compound & symmetry & system & method & remark & result \\
\hline
PbSnO$_{3}$/AgTaO$_{3}$ heterojunction (substrate: BaZr$_{0.5}$Ti$_{0.5}$O$_{3}$(001)) & - & - & an ML model of a dielectric-dependent hybrid + SOC & this method failed a lab check & hole barrier from PbSnO$_{3}$ into AgTaO$_{3}$ -0.08 eV \\
Ba2InSbTe5 & Pnma & neutral Te vacancy, Te-rich & ML-DFT-r2SCAN & - & E$_{f}$ 1.43 eV \\
MnCr$_{3}$B$_{8}$ & Pm, monoclinic & - & ML-DFT-r2SCAN & - & estimated E$_{g}$ 0.00 eV \\
LiC (011) [Immm] on a MoSe$_{2}$ (0001) [P6$_{3}$/mmc] substrate, fit 2 & - & - & ML-r²SCAN+rVV10 with HSE06 band edges & - & hole barrier from LiC into MoSe$_{2}$ -1.04 eV \\
Ga$_{7}$ScBi$_{24}$O$_{48}$ & Cm, monoclinic & - & ML-DFT-r2SCAN & - & E$_{form}$ -1.48 eV/atom \\
non-crystalline Si$_{23.4}$W$_{6.2}$Ge$_{1.6}$O$_{68.8}$ & - & - & ML-r²SCAN+rVV10 & a learned potential made the glass & tensile modulus 52.7 GPa \\
Al$_{4}$Ni$_{2}$Sc$_{5}$ & Pbam, orthorhombic & - & ML-DFT-r2SCAN & - & intraband plasma frequency 2.87 eV \\
InP$_{0.0625}$As$_{0.9375}$/Ga$_{0.125}$In$_{0.875}$P heterojunction (substrate: InP(110)) & - & - & ML-HSE06 + SOC & this method failed a lab check & hole barrier from InAs$_{0.9375}$P$_{0.0625}$ into In$_{0.875}$Ga$_{0.125}$P 0.58 eV \\
PdAg$_{7}$In$_{3}$Sc$_{2}$Mg$_{3}$(301) & I4/mmm, tetragonal & - & ML-r²SCAN+rVV10 & - & E$_{vac}$ − E$_{F}$ 4.19 eV \\
In$_{4}$CdAs$_{4}$Se & R3m, rhombohedral & selenium-on-arsenic antisite defect, defect formation energy minimized over growth conditions & ML-r²SCAN with HSE06 band edges & further charges may be stable & formation energy with the Fermi level at midgap -0.42 eV \\
non-crystalline Ti$_{15.1}$Ta$_{10.5}$Al$_{7.2}$O$_{67.2}$ & - & - & ML-r²SCAN+rVV10 & a learned potential made the glass & tensile modulus 112 GPa \\
SrHfSnS5 & C2/c & (111) surface & ML-r²SCAN+rVV10 & - & VBM depth below vacuum 5.97 eV \\
Zn4B6O12Se & I-43m & (110) surface, from the bulk band edges & ML-DFT-HSE06 & - & VBM depth below vacuum 8.56 eV \\
Sc$_{2}$RaSi$_{3}$O$_{10}$ & P2$_{1}$/m, monoclinic & zirconium at the scandium position & ML-DFT-HSE06 & further charges may be stable & acceptor level (1-/0) above E$_{v}$ 6.23 eV \\
InGeTe$_{3}$ & R-3, rhombohedral & - & ML-DFT-HSE06 & - & estimated E$_{g}$ 1.11 eV \\
Pt$_{4}$RbSi$_{4}$(100) & I4/m, tetragonal & - & ML-RPBE & - & RPBE ΔE$_{ads}$(*C) 2.83 eV \\